Rough figures, taken from calculations and perturbed at random

Within approximate DFT-HSE06, a substitutional tin impurity adjacent to a substitutional zinc impurity in diamond cubic silicon is found to have an E_b for Sn_Si⁰ + Zn_Si²⁻ ⇌ (Sn_Si–Zn_Si)²⁻ (energy released on pairing) of -0.43 eV. Al on Si's site next to interstitial K in alpha-quartz SiO2 [P3221] was studied in approximate DFT-HSE06, where its E_b for Al_Si⁻ + K_i⁺ ⇌ (Al_Si–K_i)⁰ (energy released on pairing) equals 1.31 eV. Within approximate DFT-HSE06, germanium on the silicon site adjacent to hydrogen at an interstitial site in 4H-silicon carbide is found to have an E_b for Ge_Si⁰ + H_i⁻ ⇌ (Ge_Si–H_i)⁻ (energy released on pairing) of 0.47 eV. Gallium on the zinc site adjacent to lithium on the zinc site in wurtzite zinc(II) oxide [P63mc] was studied in approximate DFT-HSE06 (remark: Li_Zn probably holds its hole too weakly here), where its E_b for Fermi level in the middle of the gap (energy released on pairing) equals 0.65 eV. Within approximate DFT-HSE06, silicon on the boron site adjacent to silicon on the boron site in cubic boron arsenide is found to have an E_b for Si_B⁺ + Si_B⁺ ⇌ (Si_B–Si_B)²⁺ (energy released on pairing) of -0.71 eV. Within approximate DFT-HSE06, C on O's site next to F on O's site in monoclinic HfO2 [P21/c] is found to have an E_b for C_O³⁺ + F_O⁺ ⇌ (C_O–F_O)⁴⁺ (energy released on pairing) of -0.47 eV. Nitrogen on the oxygen site adjacent to a magnesium vacancy in magnesia [Fm-3m] was studied in approximate DFT-HSE06 (remark: N_O–v_Mg can rearrange into a lower defect), where its E_b for N_O⁺ + V_Mg²⁻ ⇌ (N_O–V_Mg)⁻ (energy released on pairing) equals 1.65 eV. Within approximate DFT-HSE06, magnesium on the aluminum site adjacent to magnesium on the aluminum site in theta-aluminium oxide is found to have an E_b for Mg_Al⁰ + Mg_Al⁺ ⇌ (Mg_Al–Mg_Al)⁺ (energy released on pairing) of 0.14 eV.